Estimates, from a fitted model

For each compound: ML-estimated longitudinal sound speed [km/s]; ML-estimated highest Raman-active frequency [cm⁻¹]; ML-estimated melting point [K]; ML-estimated thermal conductivity [W/(m K)]
YRhSb, 4.70, 210, 1801, 10.1
Nb2TlC, 5.1, 630, 1988, 24.2
W2N, 5.6, 560, 2592, 28.5
Cu0.43Ag0.57InTe2, 3.34, 180, 1012, 1.73
Mg2Si0.49Sn0.5Sb0.0016Bi0.0084 (Fm-3m, No. 225), 5.9, 270, 1188, 3.68
Sn0.33In0.67, 2.72, 110, 373, 37.5
AsCaZr, 5.1, 250, 2013, 10.0
In4S3 (Pnnm, No. 58), 3.47, 290, 932, 1.05